Estimates only: a machine-learned model predicted what each named method would give, and no value below is a calculation or measurement. Some random noise has been added.

For the H_i defect held at a vacant site bordered by three Ge in substitutional positions in diamond cubic elemental silicon, the ML-estimated DFT-HSE06 incremental binding energy (separate cluster and interstitial minus the combined complex, all neutral) is 2.50 eV.
Modelling the hydrogen interstitial bound to a dopant-vacancy complex of composition Ga2V in diamond cubic Si (Fd-3m) with ML-estimated DFT-HSE06, one finds that the interstitial binding energy (relative to the existing neutral cluster and a distant neutral interstitial, positive if bound) is 2.5 eV.
What does ML-estimated DFT-HSE06 give for the binding energy E<sub>b</sub> (neutral pair from neutral constituents, > 0 is attractive) of Ca on the Ge site complexed with Pt on the Si site in zinc-blende Si<sub>0.5</sub>Ge<sub>0.5</sub> (atomically ordered alloy)? 1.7 eV.
Here the pair binding energy (neutral pair from neutral constituents, positive = bound) for the complex formed by O at an interstitial site and a Hf-on-Ge substitution in zinc-blende Si0.5Ge0.5 (F-43m, No. 216, atomically ordered alloy) is given by ML-estimated DFT-HSE06 as 2.0 eV.
Our ML-estimated DFT-HSE06 estimate of the complex binding energy for neutral defects (energy released on pairing) for a substitutional bromine atom complexed with a substitutional beryllium atom in Ge is 2.11 eV.
Here the binding energy (positive if they attract) (between neutral defects) for Ag on Ge's site next to Si on Ge's site in diamond-cubic Ge (Fd-3m) is given by ML-estimated DFT-HSE06 as 0.00 eV.
The short answer is that the ML-estimated DFT-HSE06 binding energy Eb (neutral defects, positive = bound) for the Sb_Ge–Pt_i center in zincblende SiGe (alloy with ordered site occupancy) is about 0.5 eV.
The ML-estimated DFT-HSE06 prediction for the association energy (positive if bound) for neutral pair from neutral constituents of the Ba-Cr pair (Ba<sub>Si</sub>–Cr<sub>Si</sub>) in zinc-blende SiGe (atomically ordered alloy) is 1.1 eV.
ML-estimated DFT-HSE06 | a complex of Al at the Si position and Y at the Si position in zincblende Si0.5Ge0.5 (ordered arrangement of the alloy atoms) | E_bind for neutral defects (positive if bound) | 0.46 eV
Evaluating the binding energy (positive if they attract) (between neutral defects) for a nearest-neighbor Co_Si–Sn_Si pair in zinc-blende SiGe (an ordered alloy) with ML-estimated DFT-HSE06 gives 0.6 eV.
In ML-estimated DFT-HSE06, the interstitial trapping energy associated with an interstitial fluorine atom added to the As4V cluster in Si-I (remark: all defects neutral) is 0.2 eV.
What does ML-estimated DFT-HSE06 give for the pairing energy (positive = bound) for neutral pair from neutral constituents of rhenium substituting for silicon complexed with scandium substituting for silicon (Re_Si–Sc_Si) in zinc-blende SiGe (long-range-ordered alloy)? 0.6 eV.
The predicted binding energy (positive if they attract) (between neutral defects) for a substitutional Nb atom complexed with the S interstitial (Nb(Ge)–Sᵢ) in diamond-cubic Ge (#227), using ML-estimated DFT-HSE06, is 1.9 eV.
What does ML-estimated DFT-HSE06 give for the binding energy Eb (isolated defects minus complex) for neutral defects of a defect pair of tungsten incorporated on the germanium sublattice and a zirconium interstitial defect in zinc-blende Si0.5Ge0.5 (ordered alloy)? 2.18 eV.
Within the ML-estimated DFT-HSE06 approximation, the pair binding energy for neutral defects (isolated defects minus complex) for the Cr_{Si}–C_{i} pair in zincblende Si0.5Ge0.5 (F-43m, alloy with ordered site occupancy) takes the value about 2.2 eV.
As for a defect pair of a substitutional germanium impurity and a substitutional sulfur impurity (Ge_Si–S_Si) in diamond cubic elemental silicon, the binding energy (positive if they attract) (between neutral defects) with ML-estimated DFT-HSE06 comes out at 0.4 eV.
With exchange and correlation described by ML-estimated DFT-HSE06, the binding energy (positive if they attract) (between neutral defects) for the sulfur–hafnium complex ($\mathrm{S_{Ge}}$–$\mathrm{Hf_{Ge}}$) in Ge is about 2.1 eV.
For reference, the ML-estimated DFT-HSE06 binding energy of the complex (isolated defects minus complex) for neutral pair from neutral constituents for a Co substitutional on Ge neighboring a Pd substitutional on Si (CoGe–PdSi) in zincblende Si0.5Ge0.5 (modeled as an ordered alloy) is about 0.62 eV.
